| Formula | Symmetry | Theory | Elastic constant C66 [GPa] |
|---|---|---|---|
| Cu₃GeO₃S | No. 8 | ML-DFT-r2SCAN | 23.2 |
| PbTiPd2 | P4/mmm | ML-DFT-r2SCAN | 46.0 |
| Sr₂Rh₃Ir₂Al₄ | No. 69 | ML-DFT-r2SCAN | 44.6 |
| Sc4MgIr5 | P4/mmm | ML-DFT-r2SCAN | 88.6 |
| C₂₂H₃₄N₂Ca₂O₂₀ | No. 2 | ML-r2SCAN+rVV10 | 12.1 |
| C₁₆H₂₀CaN₁₄S₂ | No. 2 | ML-r2SCAN+rVV10 | 9.0 |
| Sc₂₁Al₂Ag | No. 8 | ML-DFT-r2SCAN | 36.8 |
| YInHfS4 | P1 | ML-r2SCAN+rVV10 | 25.0 |
| La₅Sb₂Bi | No. 140 | ML-DFT-r2SCAN | 29.6 |
| BaMnSnO₃ | No. 11 | ML-r2SCAN+rVV10 | 26.3 |
| LaNiHf₃ | No. 107 | ML-DFT-r2SCAN | 40.6 |
| Mn₃Se₄S₂O₁₅ | No. 60 | ML-r2SCAN+U | 24.6 |
| SrSe₂ | No. 12 | ML-r2SCAN+rVV10 | 17.6 |
| K₂GdP₂S₇ | No. 5 | ML-r2SCAN+rVV10 | 9.8 |
| Sc₆Cu₁₈As₁₀P₅ | No. 139 | ML-DFT-r2SCAN | 44.8 |
| ZrAu₂Bi | No. 123 | ML-DFT-r2SCAN | 44.4 |
| ZrSeO | No. 11 | ML-r2SCAN+rVV10 | 42.5 |
| Y₆Ru₅Cu | No. 1 | ML-DFT-r2SCAN | 37.2 |
| Sr₂Al₄Ni₆MoPd₄ | No. 38 | ML-DFT-r2SCAN | 53.0 |
| RbSnI₃ | No. 62 | ML-r2SCAN+rVV10 | 11.0 |
| DySi₃B₁₂C | No. 2 | ML-DFT-r2SCAN | 156.1 |
| La₂TbY₁₂Bi₃ | No. 12 | ML-DFT-r2SCAN | 31.7 |
| Cs₂Li₂GeO₄ | No. 2 | ML-DFT-r2SCAN | 21.3 |
| SrMoZn₃ | No. 107 | ML-DFT-r2SCAN | 28.8 |